Neural-network predictions for real and hypothetical materials:

* tellurium (P3121, no. 152), Sb_Te center: ML-r2SCAN+rVV10 with HSE06 band edges (remark: further charges may be stable) (1-/0) acceptor level above the valence band 0.00 eV
* columbite-type magnesium niobate, As_O center: ML-hybrid DFT (HSE06) (remark: further charges may be stable) (1-/0) acceptor level above the valence band 3.23 eV
* barium copper sulfur fluoride (P4/nmm, no. 129), S_F center: ML-r2SCAN with HSE06 band edges (remark: further charges may be stable) (1-/0) acceptor level above the valence band 0.11 eV
* Sn2Se3S (Pmn21, no. 31), Se_S center: ML-DD-RSH-CAM (remark: further charges may be stable) (1-/0) acceptor level above the valence band 1.80 eV
* Ag2B2Te3Se (C2, no. 5), As_Se center: ML-hybrid DFT (HSE06) (remark: further charges may be stable) (1-/0) acceptor level above the valence band 0.51 eV
* Ba7Hf(BO3)6 (R-3, no. 148), Co_Hf center: ML-r2SCAN with HSE06 band edges (remark: further charges may be stable) (1-/0) acceptor level above the valence band 1.56 eV
* Pt2GeS6 (C2/m, no. 12), H_i center: ML-r2SCAN+rVV10 with HSE06 band edges (remark: further charges may be stable) (1-/0) acceptor level above the valence band 1.67 eV
* BaC6Te (R3c, no. 161), V_Te center: ML-r2SCAN with HSE06 band edges (remark: further charges may be stable) (1-/0) acceptor level above the valence band 2.17 eV
* ScSbTe3 (Pnma, no. 62), Mg_Sc center: ML-r2SCAN+rVV10 with HSE06 band edges (remark: further charges may be stable) (1-/0) acceptor level above the valence band 0.00 eV
* KGaP2S7 (C2), Ga on S's site: ML-r2SCAN with HSE06 band edges (remark: further charges may be stable) (1-/0) acceptor level above the valence band 2.07 eV
* zinc oxide (P63mc, no. 186), V_Zn center: ML-DFT (r2SCAN) (remark: further charges may be stable) (1-/0) acceptor level above the valence band 0.69 eV
* Si5O(PO4)6 (R-3), As on Si's site: ML-r2SCAN with HSE06 band edges (remark: further charges may be stable) (1-/0) acceptor level above the valence band 4.01 eV
* HgZn3Te4 (P-43m, no. 215), Zn_Te center: ML-r2SCAN+rVV10 with HSE06 band edges (remark: further charges may be stable) (1-/0) acceptor level above the valence band 1.10 eV
* Sr2CaP2 (Ibam, no. 72), O_P center: ML-hybrid DFT (HSE06) (remark: further charges may be stable) (1-/0) acceptor level above the valence band 1.66 eV
* ScSnHO2 (P21), interstitial O: ML-r2SCAN with HSE06 band edges (remark: further charges may be stable) (1-/0) acceptor level above the valence band 1.08 eV
* Ba2AgSb (Fm-3m, no. 225), Sn_Sb center: ML-r2SCAN+rVV10 with HSE06 band edges (remark: further charges may be stable) (1-/0) acceptor level above the valence band 0.00 eV
* BaAg2GeS4 (I-42m), Br on S's site: ML-hybrid DFT (HSE06) (remark: further charges may be stable) (1-/0) acceptor level above the valence band 1.06 eV
* KS2O3 (Cc), interstitial Cu: ML-hybrid DFT (HSE06) (remark: further charges may be stable) (1-/0) acceptor level above the valence band 3.61 eV
* Lu2WO6 (P212121, no. 19), Mg_Lu center: ML-r2SCAN with HSE06 band edges (remark: further charges may be stable) (1-/0) acceptor level above the valence band 1.26 eV
* RaPd2S4 (P21/m, no. 11), P_S center: ML-r2SCAN with HSE06 band edges (remark: further charges may be stable) (1-/0) acceptor level above the valence band 1.23 eV
* B2Se2S (R3m, no. 160), Be_B center: ML-hybrid DFT (HSE06) (remark: further charges may be stable) (1-/0) acceptor level above the valence band 0.27 eV
* BaCuScS3 (Cmcm, no. 63), Rb_Ba center: ML-hybrid DFT (HSE06) (remark: further charges may be stable) (1-/0) acceptor level above the valence band 0.01 eV
* NaRhO2 (R-3m, no. 166), Rh_Na center: ML-r2SCAN with HSE06 band edges (remark: further charges may be stable) (1-/0) acceptor level above the valence band 2.33 eV
* Rb2AgNbS4 (Fddd), N on S's site: ML-DD-RSH-CAM (remark: further charges may be stable) (1-/0) acceptor level above the valence band 1.70 eV